Cu(111)/1L SnS2 / ML-r²SCAN+rVV10 with HSE06 band edges (remark: this method failed a lab check) / electron barrier 0.3 eV